Estimated by a model fitted to DFT

Task: estimate the estimated HSE06 result for Li on Mo's site next to Nb on Mo's site in molybdenite (MoS2) [P63/mmc].
Answer: neutral complex dissociation energy 0.4 eV

Q: What does ML-estimated HSE06 give for Y on Hf's site next to interstitial Ni in monoclinic HfO2 [P21/c] (remark: shallow levels aren't counted)?
A: The +1/0 charge-state transition energy above the VBM is 2.49 eV.

Task: estimate the surrogate HSE06 result for Mo substituting Zn and migrating via a Zn vacancy in charge state -1 in ZnO (wurtzite).
Answer: diffusion barrier 1.79 eV

Q: What does estimated HSE06 give for the nearest-neighbour pair of the Ni_i defect and a single As vacancy in zinc-blende GaAs?
A: The binding energy (positive if they attract) (Fermi level at mid-gap) is 0.98 eV.

Task: estimate the ML-HSE06 result for an extra H atom between lattice sites adjacent to Cl at a site normally held by N in orthorhombic Si2N2O.
Answer: binding energy (positive if they attract) (between neutral defects) 2.09 eV

Q: What does ML-predicted HSE06 give for substitutional Lu on the Ti site and one Fe atom in place of a host Ti atom side by side in tetragonal SrTiO3 (remark: shallow levels aren't counted)?
A: The +1/0 thermodynamic level (from VBM) is 0.46 eV.

Task: estimate the ML-HSE06 result for the C_Al-Lu_Al pair in wurtzite AlN (remark: shallow levels aren't counted).
Answer: transition level above valence band (-1/-2) 4.95 eV

Q: What does surrogate HSE06 give for Ga on In's site next to Te on O's site in bixbyite In2O3 (remark: shallow levels aren't counted)?
A: The ε(+4/+2) measured down from the conduction band edge is 1.71 eV.

Q: What does surrogate HSE06 give for a defect pair of interstitial vanadium and interstitial vanadium in C [Fd-3m, #227]?
A: The binding energy (positive if they attract) (vanadium_i(0) + vanadium_i(0) → vanadium_i–vanadium_i(0)) is 3.67 eV.

Task: estimate the ML-estimated HSE06 result for a single Li atom replacing Hf adjacent to Ga at a site normally held by Hf in HfZrO4 [Pc] (an ordered alloy).
Answer: defect-pair binding energy for Ga_Hf(-1) + Li_Hf(0) → Ga_Hf–Li_Hf(-1) 0.89 eV

Task: estimate the surrogate HSE06 result for interstitial Na beside a F atom occupying an O site in litharge-type SnO.
Answer: fixed-charge binding energy for F_O(+1) + Na_i(+1) → F_O–Na_i(+2) -0.17 eV

Q: What does estimated HSE06 give for a vacancy of O next to interstitial Cl in zircon-type HfSiO4?
A: The binding energy (Fermi level at mid-gap) is 3.18 eV.

Task: estimate the ML-predicted HSE06 result for interstitial Fe beside N on the Si site in diamond cubic Si [Fd-3m] (remark: shallow levels aren't counted).
Answer: energy of the 0/-1 transition above the valence band top 1.1 eV

Task: estimate the ML-predicted HSE06 result for substitutional magnesium on the tin sublattice next to an extra, interstitial sodium atom in cassiterite (SnO2).
Answer: complex binding energy, Mg_Sn(0) + Na_i(+1) → Mg_Sn–Na_i(+1) 0.53 eV

Q: What does estimated HSE06 give for interstitial Ni atoms with charge 0 in rhombohedral LaAlO3?
A: The long-range migration barrier is 1.21 eV.

Q: What does ML-HSE06 give for the nearest-neighbour pair of the Y_B substitutional defect and Sr on the B sublattice in zinc-blende BN?
A: The binding energy associated with Sr_B(0) + Y_B(0) → Sr_B–Y_B(0) is 0.96 eV.

Task: estimate the estimated HSE06 result for F on S's site next to a vacancy of W in bulk 2H-WS2 (remark: shallow levels aren't counted).
Answer: transition level above valence band (-1/-2) 0.92 eV

Task: estimate the ML-r2SCAN result for interstitial vanadium diffusion in bixbyite yttrium(III) oxide (3+ charge state).
Answer: migration barrier 1.8 eV

Q: What does surrogate HSE06 give for the 1NN complex of substitutional Sr on the Si site with Se on the O sublattice in α-quartz SiO2 [P3221]?
A: The binding energy associated with Se_O(+1) + Sr_Si(0) → Se_O–Sr_Si(+1) is 4.72 eV.

Q: What does ML-predicted HSE06 give for the As_O-Si_Ga pair in monoclinic Ga2O3?
A: The charge-conserving binding energy for As_O(+1) + Si_Ga(+1) → As_O–Si_Ga(+2) is -0.48 eV.

Q: What does estimated HSE06 give for B on the Sc site paired with a H_i interstitial in bixbyite Sc2O3?
A: The binding energy (positive if they attract) (B_Sc(+1) + H_i(+1) → B_Sc–H_i(+2)) is 0.73 eV.

Q: What does ML-estimated HSE06 give for a single Y atom replacing Zr as a nearest neighbour of C occupying one Zr site in monoclinic ZrO2?
A: The binding energy evaluated at the conduction band's bottom is -0.35 eV.

Task: estimate the estimated HSE06 result for vacancy-assisted Cl on N sites (with V_N) [+3] in GaN (wurtzite).
Answer: migration energy 4.01 eV

Q: What does ML-predicted HSE06 give for the +1 state of I atom at an interstitial site in SiC (3C)?
A: The migration enthalpy is 1.75 eV.